Surrogate-model predictions for real and hypothetical materials (not simulated directly)

formula  space group  case  theory  remark  result
La4CSeS2  No. 10  -  ML-r2SCAN+rVV10  -  G-modulus 47 GPa
amorphous Ti65Nb28W7 oxide  -  -  ML-r2SCAN+rVV10  a learned potential made the glass  modulus of elasticity in tension 96 GPa
Ag3FeNdAs4  No. 47  -  ML-HSE06+D3  4f levels left out  estimated band gap 0.0 eV
CaCs2I4  No. 148  -  ML-DFT-r2SCAN  -  bulk modulus B_0 11 GPa
GaPO3  No. 54  -  ML-DFT-HSE06  -  estimated band gap 3.9 eV
Pd5ScS  No. 123  neutral Pd vacancy defect, Pd-rich growth conditions  ML-DFT-r2SCAN  -  energy of formation 0.8 eV
Re(0001) on Y2Si2O7(111) (thortveitite structure)  -  -  ML-r2SCAN+rVV10 with HSE06 band edges  -  Φ_Bn 2.3 eV
(0001)-oriented PtCo2 surface  No. 164  -  ML-DFT-r2SCAN  -  hydrogen adsorption energy calculated with the r²SCAN functional -0.2 eV
SnIn6CdP8  No. 216  -  ML-r2SCAN+rVV10  without LO-TO splitting  highest Γ-point phonon frequency 346 1/cm
CaAsAgFeO6  No. 7  -  ML-r2SCAN+U  -  CBM effective mass 2.8 m_e
HfZrO4  Cmmm  (100) surface  ML-r2SCAN+rVV10  -  E_vac − E_VBM 7.5 eV
InGaN (In fraction 0.3125)/In0.0625Al0.875Ga0.0625N, (10−10) orientation, at the in-plane lattice constant of In0.1875Ga0.8125N  -  -  ML-HSE06 + spin-orbit coupling  this method failed a lab check  valence band offset ΔE_v (positive if lower in In0.0625Al0.875Ga0.0625N) 0.6 eV
Hg8Cd3SrTe12  No. 44  -  ML-DFT-r2SCAN  -  bulk modulus B_0 38 GPa
Rh(110)/1L MoS2  -  -  ML-r2SCAN+rVV10 with HSE06 band edges  this method failed a lab check  Φ_Bn 0.9 eV
Ta2LaO5N  No. 4  -  ML-r2SCAN+U  -  formation enthalpy -3.1 eV/atom
Ag(100)/1L ZrSe2  -  -  ML-r2SCAN+rVV10  -  unrelaxed work of separation W_sep 0.9 J/m^2